Estimates for ideal, clean interfaces

estimated r2SCAN+rVV10 predicts that Hf (0001) on top of VB (111) (CrB structure) (remark: this method has passed no lab check, and failed one on pairs that react) has a work of interfacial separation per unit area of 4.6 J/m².

estimated r2SCAN+rVV10 gives I4/mmm TaNi2 (112)/I-42d ZnGeP2 (110) (remark: this method failed a lab check: work of separation) an interface separation energy of 3.2 J/m².

estimated r2SCAN+rVV10 predicts that Pbam Bi2Al4O9 (100)/R-3m SrCN2 (01-12) has an interface separation energy of 0.5 J/m².

estimated r2SCAN+rVV10 gives Zn (0001) on top of IrO2 (101) (rutile structure) (remark: this method has passed no lab check, and failed one on pairs that react) a work of interfacial separation per unit area of 2.2 J/m².

estimated r2SCAN+rVV10 predicts that R3m NiS(10-11) on I4/mmm Ca4As2O(001) (remark: this method failed a lab check: work of separation) has an interface separation energy of 1.6 J/m².

estimated r2SCAN+rVV10 predicts that P6_3/mmc Ru2B3 (10-11)/F-43m NbRuSb (100) (remark: this method failed a lab check: work of separation) has an interface separation energy of 3.2 J/m².

estimated r2SCAN+rVV10 gives P-6m2 WC (10-11)/C2/m MnPS3 (001) (remark: this method failed a lab check: work of separation) an interface separation energy of 1.7 J/m².

estimated r2SCAN+rVV10 predicts that P4/nmm TaMoN(001) on Cmcm HfGe2(021) has an interface separation energy of 1.4 J/m².

estimated r2SCAN+rVV10 predicts that Ccce AuSn4 (010)/I-42d AgAlTe2 (101) (remark: this method failed a lab check: work of separation) has an interface separation energy of 0.5 J/m².

estimated r2SCAN+rVV10 predicts that P6_3/mmc AuSn (0001)/Pnma NiSi (111) has an interface separation energy of 2.5 J/m².

estimated r2SCAN+rVV10 predicts that Cr(110) on MgAl2O4(001) (spinel structure) (remark: this method failed a lab check: a work of adhesion's change between two substrates) has a work of interfacial separation per unit area of 1.3 J/m².

estimated r2SCAN+rVV10 predicts that Fd-3m LaRh2(110) on I4mm BaSrTi2O6(100) [perovskite (110)] (remark: this method failed a lab check: work of separation) has an interface separation energy of 1.9 J/m².

estimated r2SCAN+rVV10 gives I41md NbAs(001) on Fm-3m ScSe(100) an interface separation energy of 2.3 J/m².

estimated r2SCAN+rVV10 gives P63mc ZnS(10-10) [4H polytype] on Fm-3m PbS(111) an interface separation energy of 0.3 J/m².

estimated r2SCAN+rVV10 predicts that P6_3/mmc Co (0001)/P6_3/mmc Ti (10-10) has an interface separation energy of 4.9 J/m².

estimated r2SCAN+rVV10 gives R-3m Bi3Se4 (0001)/R-3m Ba3As2O8 (0001) (remark: this method failed a lab check: work of separation) an interface separation energy of 0.2 J/m².